Surrogate-model predictions for known or invented materials (not calculations).

Compound  Symmetry  Theory  Largest local moment [μB]
Li$_{17}$CrC$_6$  No. 25  ML-DFT (r2SCAN)  1.99